Within ML-HSE06 hybrid DFT, the point defect V_Zn in SnZnTe2 in R3m, No. 160 (remark: further charges may be stable) is found to have a (0/1-) acceptor level above the valence band of 0.04 eV.
A vanadium-on-Ga substitution in ordered AgGaTe0.5S1.5 in C2, No. 5 was studied in ML-HSE06 hybrid DFT (remark: further charges may be stable), where its (0/1-) acceptor level above the valence band equals 1.71 eV.
Within ML-DD-RSH-CAM, the point defect V_F in Y2ZnF8 in P21/c, No. 14 (remark: further charges may be stable) is found to have a (0/1-) acceptor level above the valence band of 9.34 eV.
Within ML-HSE06 hybrid DFT, the point defect V_H in Mg5O4(OH)2 in P4/n, No. 85 (remark: further charges may be stable) is found to have a (0/1-) acceptor level above the valence band of 1.64 eV.